A fitted model's guesses for possibly hypothetical materials (not simulated directly).

crystal & symmetry & system & functional & ionization potential [eV] \\
\hline
hafnium tin oxide HfSnO4 & #29 & (010) surface & ML-r²SCAN+rVV10 & 7.74 \\
(010) Tl2I2O(PO4)2 surface & #14 & - & ML-PBEsol & 6.48 \\
(111) LaSb3O9 surface & #5 & - & ML-r²SCAN+rVV10 & 6.84 \\
(102) Ag2SnHgSe2S2 surface & #121 & - & ML-r²SCAN+rVV10 & 5.71 \\
SrBaFeNbO6 & P21 & (001) surface & ML-r2SCAN & 4.00 \\
Gd2O2(SeO4) & #121 & (001) surface & ML-r2SCAN & 6.98 \\
(01-18) LiIn2S3Br surface & #166 & - & ML-r2SCAN & 6.46 \\
cadmium indium sulfide Cd3In2S6 & #156 & (01-12) surface & ML-r²SCAN+rVV10 & 5.91 \\